Estimated by a model fitted to DFT

Calculations on a Pbca palladium diselenide (001)/I-4 zinc indium selenide (100) junction with ML-r2SCAN+rVV10 yield a work of separation of 0.24 J/m². Calculations on I4/mmm TiGa3(001) on P-3m1 HfS2(0001) with ML-r2SCAN+rVV10 (remark: this method failed a lab check: work of separation) yield a work of separation of 0.97 J/m². With ML-r2SCAN+rVV10, we obtain for a P4/nmm lanthanum copper oxyselenide (100)/Fm-3m magnesium oxide (100) junction a work of separation of 0.68 J/m². Calculations on P63/mmc NiSb(10-11) on Fd-3m Ag2MoO4(110) with ML-r2SCAN+rVV10 (remark: this method failed a lab check: work of separation) yield a work of separation of 1.39 J/m². With ML-r2SCAN+rVV10, we obtain for a Cmcm zirconium digermanide (010)/Cmcm YGe3(021) junction a work of separation of 2.1 J/m². Calculations on Pnma YScO3(001) on Pnma LaCrO3(001) with ML-r2SCAN+rVV10 yield a work of separation of 3.17 J/m². With ML-r2SCAN+rVV10, we obtain for palladium(001) on β-gallia-structured gallium oxide (010) (remark: this method failed a lab check: a work of adhesion's change between two substrates) a work of separation of 1.84 J/m². With ML-r2SCAN+rVV10, we obtain for a Fd-3m ZrW2(111)/P21/c molybdenum dioxide (010) junction a work of separation of 4.78 J/m². With ML-r2SCAN+rVV10, we obtain for a Pm-3m ruthenium aluminide (110)/P-43m copper tantalum telluride (110) junction (remark: this method failed a lab check: work of separation) a work of separation of 1.26 J/m². With ML-r2SCAN+rVV10, we obtain for a Cmcm CaAg(001)/I-42d zinc tin arsenide (110) junction (remark: this method failed a lab check: work of separation) a work of separation of 1.65 J/m². Calculations on a Pnma chrome carbide (001)/I-4 zinc aluminum telluride (100) junction with ML-r2SCAN+rVV10 (remark: this method failed a lab check: work of separation) yield a work of separation of 1.72 J/m². With ML-r2SCAN+rVV10, we obtain for a P4/mbm Nb3Si2(100)/I-42d copper gallium sulfide (101) junction (remark: this method failed a lab check: work of separation) a work of separation of 2.27 J/m².